Within ML-r2SCAN with HSE06 band edges, HfNi2Ga on ZnS(001) (remark: this method failed a lab check) is found to have an n-type Schottky barrier height of 1.05 eV.
Within an ML model of the study of a defect (r2SCAN+rVV10, against HSE06's band edges), Li on Ge's site in Ge4TeSe3 in Pmn21 (remark: further charges may be stable) is found to have a defect formation energy (DFE) with E_F at the center of the band gap, under defect-favoring growth conditions of -0.42 eV.
Within ML-HSE06 hybrid DFT, amorphous As30Te21Ga14S35 (remark: a learned potential made the glass) is found to have an estimated band gap (tail states excluded) of 1.76 eV.
Within ML-r2SCAN meta-GGA, AcZrO2N in Pnma is found to have a B_0 of 177 GPa.
The (21-31) surface of CaAg8Te6 in R-3 was studied in ML-r2SCAN meta-GGA, where its workfunction equals 5.12 eV.
O diffusion via vacancies in Ba3Ti2O7 in Fmm2, no. 42 (ion charge: -2, path: the easiest) was studied in ML-r2SCAN on a learned potential's paths, where its E_mig equals 0.69 eV.
the β-YGaO3/β-Ga1.5Al0.5O3 interface, coherently strained to (010)-oriented β-Al2O3 was studied in an ML model of a dielectric-dependent hybrid + spin-orbit coupling (remark: this method failed a lab check), where its conduction band step from β-YGaO3 to β-Al0.5Ga1.5O3 equals -0.72 eV.
Y2CrSiC in P4/mmm, no. 123 was studied in ML-r2SCAN meta-GGA, where its unscreened plasma frequency equals 2.28 eV.
Within ML-r2SCAN meta-GGA, a-Si0.78Y0.22O1.62N0.18 (remark: a learned potential made the glass) is found to have an estimated bandgap with tail states of 4.05 eV.
Within ML-r2SCAN meta-GGA, a neutral P vacancy in Li13MgScTi6P14 in P3 (P-rich) is found to have an E_f of 2.96 eV.
Within ML-r2SCAN meta-GGA, Sc2NiCo3Si4 in P-4m2, no. 115 is found to have a B_0 of 167 GPa.
Within ML-r2SCAN meta-GGA, CaAu2Zn9 in P4bm, no. 100 is found to have a room-temperature resistivity of 17.7 micro-ohm cm.